Estimated by a model fitted to DFT

Crystal  Symmetry  Case  Method  Result
α-Al2O3  -  interstitial Co adjacent to Lu on the Al sublattice  surrogate HSE06  equilibrium binding energy at the conduction band's bottom 0.72 eV
3C-SiC  F-43m  one Cl atom in an interstitial position paired with the C monovacancy at nearest-neighbour distance  ML-estimated HSE06  binding energy associated with v_C(+1) + Cl_i(+1) → v_C–Cl_i(+2) 2.2 eV
silicon  -  K_Si-Na_i pair  ML-predicted HSE06  binding energy of the pair in charge state -1 1.24 eV
HfZrO4  Pc  As occupying one Hf site and Y at a site normally held by Hf side by side, an ordered alloy  estimated HSE06  binding energy evaluated at the conduction band's bottom -0.21 eV